Properties predicted by machine learning for materials that may not exist.

ML-DFT (r2SCAN) run on BaYO(BO3) in P-6m2, hexagonal finished: static dielectric constant ε0 = 13.0
ML-r2SCAN and r2SCAN+rVV10 run on ordered Zn1.5Hg1.5In2Se3S3 in R3, rhombohedral finished: static dielectric constant ε0 = 12.3
ML-r2SCAN+U and HSE06 run on Ni2GaO2(ScO3) in Pbam, orthorhombic finished: static dielectric constant ε0 = 12.2
ML-DFT (r2SCAN) run on Ag9As3Se6S4O2 in P212121, orthorhombic finished: static dielectric constant ε0 = 11.5
ML-r2SCAN and r2SCAN+rVV10 run on Sr2ZnSi3AsP4 in Pmmn, orthorhombic finished: static dielectric constant ε0 = 13.4
ML-r2SCAN and r2SCAN+rVV10 run on Ba5TeO4 in R3 finished: static dielectric constant ε0 = 21.8
ML-r2SCAN and r2SCAN+rVV10 run on KInCdSe3 in Cmcm, orthorhombic finished: static dielectric constant ε0 = 15.6
ML-hybrid DFT (HSE06) run on CsLuO2 in I41/amd, tetragonal finished: static dielectric constant ε0 = 16.7
ML-r2SCAN+U and HSE06 run on Co3V8O24 in P-1 finished: static dielectric constant ε0 = 13.7
ML-r2SCAN and r2SCAN+rVV10 run on Pb2GeS4 in P21, monoclinic finished: static dielectric constant ε0 = 29.2
ML-r2SCANh run on Lu3Al5O12 in Ia-3d, cubic finished: static dielectric constant ε0 = 11.4
ML-r2SCAN and r2SCAN+rVV10 run on ordered Ba0.5Ca0.5S in P63/mmc, hexagonal finished: static dielectric constant ε0 = 12.3
ML-DFT (r2SCAN) run on S2N2 in P21/c, monoclinic finished: static dielectric constant ε0 = 4.46
ML-r2SCANh run on BaGa2Te4 in Cc finished: static dielectric constant ε0 = 12.9
ML-PBE0 run on Cs3Mn2ReSe8S4 in P-1, triclinic finished: static dielectric constant ε0 = 8.5
ML-r2SCAN+U and HSE06 run on CrGeMoO6 in P42nm, tetragonal finished: static dielectric constant ε0 = 18.7